Surrogate-model predictions

Within ML-predicted r2SCAN+rVV10, cubic NbN(100) on top of orthorhombic ScGe2(021) is found to have a W_sep of 1.71 J/m2.
Within ML-predicted r2SCAN+rVV10, cubic TaIr3(100) on top of tetragonal InGaAs2(001) [zincblende (100)] (remark: this method failed a lab check: work of separation) is found to have a W_sep of 3.22 J/m2.
Within ML-predicted r2SCAN+rVV10, full-Heusler Co2FeAl(111) on top of orthorhombic OsP2(010) (remark: this method failed a lab check: work of separation) is found to have a W_sep of 3.51 J/m2.
Fm-3m Ag(100) on Pm-3n Mo3Si(110) was studied in ML-predicted r2SCAN+rVV10, where its W_sep equals 2.65 J/m2.
orthorhombic Pd3B(001) on top of CsCl-type TbMg(100) was studied in ML-predicted r2SCAN+rVV10, where its W_sep equals 3.49 J/m2.
Within ML-predicted r2SCAN+rVV10, cubic Ge(111) on top of tetragonal Sr2ZnN2(110) is found to have a W_sep of 1.53 J/m2.
Within ML-predicted r2SCAN+rVV10, cubic AuZn(110) on top of hexagonal K3Bi(10-10) (remark: this method failed a lab check: work of separation) is found to have a W_sep of 0.8 J/m2.
Within ML-predicted r2SCAN+rVV10, hexagonal Zr5Al3C(10-10) on top of hexagonal YGa2(10-11) is found to have a W_sep of 2.39 J/m2.